Approximate values: calculated results with some random noise added.

If you need the work per unit area to rigidly separate the interface for 1L HfSe$_2$ in contact with W(111), approximate r2SCAN+rVV10 gives about 1.8 J/m2.
The approximate HSE06 functional places the metastable transition level ε(2−/3−) measured down from the CBM for Ba on Hf's site next to interstitial H in monoclinic HfO2 (P21/c) at about 3.62 eV.
Question: For the junction between InGaAs (In content 75%) and In$_{0.8125}$Ga$_{0.1875}$As$_{0.125}$P$_{0.875}$ on a (001) InP substrate, what is the valence band lineup (In$_{0.75}$Ga$_{0.25}$As measured from In$_{0.8125}$Ga$_{0.1875}$As$_{0.125}$P$_{0.875}$) in approximate HSE06+SOC? Answer: about 0.3 eV.
The predicted binding energy (neutral pair from neutral constituents, positive if bound) for C on Si's site next to Sb on Si's site in zinc-blende SiGe (F-43m, an ordered alloy) (remark: C_Si–Sb_Si(+1) can rearrange into a lower defect; C_Si(0) can rearrange into a lower defect), using approximate HSE06, is about 0.77 eV.
For reference, the approximate HSE06 metastable transition level ε(2+/+) measured down from the CBM for a complex of a fluorine atom occupying an oxygen lattice site and a fluorine atom occupying an oxygen lattice site ($\mathrm{F_{O}}$–$\mathrm{F_{O}}$) in α-quartz silica (No. 154) is about 2.6 eV.
In approximate HSE06, the binding energy (neutral pair from neutral constituents, positive if bound) associated with a complex of a boron atom occupying a silicon lattice site and a fluorine atom occupying an oxygen lattice site ($\mathrm{B_{Si}}$–$\mathrm{F_{O}}$) in alpha-quartz silica (No. 154) (remark: the host may rearrange around F_O(0)) is 6.9 eV.
The approximate r²SCAN prediction for the energy of the highest saddle point for an impurity jump of diffusion of the $\mathrm{Sr_{Hf}}$-$\mathrm{V_{Hf}}$ complex in hafnium oxide (No. 29, polar orthorhombic, -6 charge state) is 2.59 eV.
In the approximate HSE06 description of Te in place of As or P at the interface of In0.5Ga0.5As on InP(001) (1.43×10¹⁴ per cm²), the impurity segregation energy (interface minus bulk InP) is about -0.07 eV.
